Ru₃Ge, ML-estimated elastic stiffness constant C13: 170 GPa (RT)